Surrogate-model predictions

1. In4Se3(010) (Pnnm)/SrS(100) (Fm-3m): ML-predicted r²SCAN+rVV10 separation work 0.3 J/m2
2. P6/mmm TiB2(10-11) on R-3m RbTbS2(10-14): ML-predicted r²SCAN+rVV10 (remark: this method failed a lab check: work of separation) separation work 1.1 J/m2
3. P-3m1 Ti2O(10-10) on Fm-3m NaBr(100): ML-predicted r²SCAN+rVV10 (remark: this method failed a lab check: work of separation) separation work 0.7 J/m2
4. BaTe3(100) (P-421m)/Bi4O7(010) (P-1): ML-predicted r²SCAN+rVV10 separation work 0.3 J/m2
5. antifluorite-type Li2O(111)/CuZn(110) interface: ML-predicted r²SCAN+rVV10 (remark: this method failed a lab check: a work of adhesion's change between two substrates) ideal work of separation (W_sep) 0.7 J/m2
6. RuAl(110) on LiCl(110) (rock salt structure): ML-predicted r²SCAN+rVV10 (remark: this method failed a lab check: a work of adhesion's change between two substrates) ideal work of separation (W_sep) 0.6 J/m2
7. F-43m BeTe(100) on C2/c Ba2ZnO3(001): ML-predicted r²SCAN+rVV10 separation work 1.5 J/m2
8. I4/mmm Gd2BiO2(001) on P42/mnm ZnF2(100): ML-predicted r²SCAN+rVV10 (remark: this method failed a lab check: work of separation) separation work 2.4 J/m2
9. Fm-3m ZrC(100) on Pm-3m PrMg(110): ML-predicted r²SCAN+rVV10 separation work 2.1 J/m2
10. I4/mmm Sr2TiO4(001) on Pm-3m KMgF3(100): ML-predicted r²SCAN+rVV10 separation work 2 J/m2
11. HoMg(110) (Pm-3m)/LaRu2(110) (Fd-3m): ML-predicted r²SCAN+rVV10 separation work 3.1 J/m2
12. CuAu(001) (P4/mmm)/BaZnOS(001) (Cmcm): ML-predicted r²SCAN+rVV10 (remark: this method failed a lab check: work of separation) separation work 1.1 J/m2
13. TiAl(110) (P4/mmm)/Co2Al9(011) (P21/c): ML-predicted r²SCAN+rVV10 separation work 3.1 J/m2
14. SrPd5(10-10) (P6/mmm)/MgPSe3(0001) (R-3): ML-predicted r²SCAN+rVV10 (remark: this method failed a lab check: work of separation) separation work 1.1 J/m2
15. HfIr3(111) (Pm-3m)/NiBr2(0001) (R-3m): ML-predicted r²SCAN+rVV10 (remark: this method failed a lab check: work of separation) separation work 0.6 J/m2
16. ScB2(11-20) (P6/mmm)/Mg3Sb2(10-11) (P-3m1): ML-predicted r²SCAN+rVV10 (remark: this method failed a lab check: work of separation) separation work 1.7 J/m2